Estimates, from a fitted model

For each compound: ML-estimated formation enthalpy [eV/atom]; ML-estimated atomic volume [Å³ per atom]
ThCo2 | -0.25, 16.50
Th2Al0.3Ga0.7H3.9 | -0.56, 13.95
U0.62Ti2.38O6 | -3.4, 11.44
DyUVWO10 | -2.9, 14.82
U2GeH4O10 | -2.2, 12.77
NpO (neptunium monoxide) (Fm-3m, #225) | -2.8, 14.92
Np2Bi | -0.28, 28.1
Ca4UO7 (F-43m, #216) | -3.4, 14.39
Ti1.99U1.01O6 | -3.4, 12.38
ULa2O6 | -3.7, 15.02
ThTe2 (thorium ditelluride) | -1.4, 30.8
UY6 (Pm-3m, #221) | -0.01, 31.8
PuPoS | -1.4, 26.6
HfU2 | -0.08, 21.6
Cs2RbPuCl6 | -2.4, 36.9
Sn2U5 | -0.18, 23.9
Rb2KNpCl6 (Fm-3m, #225) | -2.3, 34.1
Th3As7 (Im-3m, #229) | -1.1, 23.2